ML-r²SCAN+U predicts that MoP₄O₁₂ (space group P321) has a hole mass of 15.9 m_e.
ML-DFT (r2SCAN) predicts that Au₃Ag₃YO₆ (space group C2/c) has a bulk modulus of 109 GPa.
ML-r²SCAN+rVV10 gives ScGeS₃ (space group R-3) a bulk modulus of 35.3 GPa.
ML-r²SCAN with HSE06's shift gives Ti₀.₁₅Ta₀.₀₅Sb₀.₅₄Te₀.₂₆ glass (remark: a learned potential made the glass; this method failed a lab check) a predicted Tauc gap of 0.76 eV.
ML-hybrid DFT (HSE06) gives Si₀.₄As₀.₁₄Sb₀.₂₆S₀.₂ glass (remark: a learned potential made the glass) a predicted gap without tail states of 1.68 eV.
ML-r²SCAN+U gives SrZn2O4 (space group Imma) a formation energy of -1.74 eV per atom.
ML-r²SCAN with HSE06 band edges predicts that the Si (111)–MgCu₂ interface (remark: this method failed a lab check) has an electron barrier of 0.51 eV.
ML-r²SCAN+rVV10 predicts that Si₀.₄₂Al₀.₃P₀.₁₄B₀.₁₄O₁.₈₅ glass (remark: a learned potential made the glass) has a formation energy of -2.87 eV/atom.
an ML model of a dielectric-dependent hybrid + spin-orbit coupling predicts that the LaAl₀.₅Sc₀.₅O₃/NaTaO₃ interface, strained to SrSnO₃ (001) (remark: this method failed a lab check) has an electron barrier from the first layer into the second of -2.20 eV.
an ML model of a dielectric-dependent hybrid + spin-orbit coupling predicts that the β-Al₀.₇₅Ga₁.₂₅O₃/β-Al₀.₅In₀.₅GaO₃ interface, strained to β-Al₀.₅Ga₁.₅O₃ (010) (remark: this method failed a lab check) has an electron barrier from the first layer into the second of -0.97 eV.
ML-DFT (r2SCAN) predicts that MnNiNd₂Ca₂O₈ (space group Cmme) has a shear modulus of 80 GPa.
ML-r²SCAN+U gives Na2FeRh3O7 (space group P63/mmc) (at 300 K) an isotopically pure lattice thermal conductivity of 15.4 W/(m K).
ML-r²SCAN+rVV10 gives Ta₀.₉Zn₀.₁O₂.₃₅ glass (remark: a learned potential made the glass) a density of 7.48 g/cm³.
ML-DFT (r2SCAN) gives a neutral N vacancy in RbTi3N4 (space group P21/c) (N-rich) a formation energy of 3.20 eV.
ML-DFT (r2SCAN) gives WGa₅Cu (space group P4/mmm) a plasma frequency of 5.39 eV.
ML-r²SCAN+rVV10 with HSE06 band edges gives tetragonal HfGeO₄ (112) covered by cubic SiC₂N₄ (110) a valence offset (film less substrate) of 1.11 eV.
ML-r²SCAN+rVV10 gives Na2Sr3P4 (space group P21/c) a mean electron effective mass of 0.91 electron masses.
ML-r²SCAN+rVV10 with HSE06 band edges predicts that a Te-site vacancy in LaScAg₂Te₄ (space group I-4) (remark: further charges may be stable) has a transition level above valence band (0/-1) of 1.50 eV.
ML-r²SCAN+rVV10 predicts that Zn₂Ni₅Sb (space group Cmmm) (remark: without LO-TO splitting) has a highest zone-center phonon frequency of 281 cm⁻¹.
ML-DFT (r2SCAN) predicts that Ba8RhTeAu2 (space group P2/m) has a plasma frequency of 1.60 eV.
ML-r²SCAN+rVV10 with HSE06 band edges gives the cubic ScPt₃ (111)/tetragonal ZnIn₂Te₄ (100) contact (remark: this method failed a lab check) an electron barrier of 0.96 eV.
ML-r²SCAN+rVV10 predicts that Ag₃Cs₇IBr₇ (space group C2/m) has a hole mass of 3.3 m_e.
ML-DFT (r2SCAN) gives SnMg₂S₄ (space group Pbam) an electronic permittivity by r2SCAN of 6.03.
ML-r²SCAN+rVV10 predicts that amorphous Si49Al19Ti16B16 oxide (remark: a learned potential made the glass) has a Young's modulus of 65 GPa.
ML-r²SCAN+rVV10 with HSE06 band edges predicts that P4/mmm BaNb7O9(001) on I4/mmm Sr2TiO4(001) (remark: this method failed a lab check) has an electron barrier of 0.37 eV.
ML-DFT (r2SCAN) gives the (001) surface of Mn4Al6ZnCo3 (space group C2/m) a surface energy of 1.57 J/m².
ML-DFT (r2SCAN) gives the (010) SnHfSe₄ surface (space group Cmc2₁) an ionization potential of 5.40 eV.
an ML model of a learned potential gives amorphous Sr79Se21 oxide a density of 4.26 g/cm³.
ML-DFT (r2SCAN) predicts that NbSbN (space group P3m1) has a formation energy of -0.60 eV per atom.
ML-r²SCAN, quasi-harmonic to first order gives Fe₃P₂N (space group P6/mmm) a mean linear thermal expansion at 300 K by r2SCAN of 8.9 10⁻⁶/K.
ML-DFT (r2SCAN) predicts that Rh2P on 3C-SiC(001) has an interface energy of 1.32 J/m².
ML-DFT (r2SCAN) gives PbTi2O5 (space group P-4m2) a mean lattice thermal conductivity with one isotope of each element at 300 K by the Boltzmann equation in r2SCAN of 3.24 W/(m K).